At the ML-r²SCAN level, BeZnSiGeP$_4$ (space group No. 2) shows an isotope-pure κ$_{ph}$ at T = 300 K, averaged over directions (BTE, r2SCAN) of 38 W m⁻¹ K⁻¹.

At the ML-HSE level, the (110) facet of LiTaOF$_4$ (space group No. 85) (from the bulk band edges) shows a VBM depth below vacuum of 10.43 eV.